At the ML-HSE06 level, K3Na2CuSb2 (R-3m, No. 166) shows a predicted band gap Eg of 1.57 eV. According to ML-HSE06, LiRbSrHfO4 (I-4, No. 82) has a predicted band gap Eg of 5.37 eV.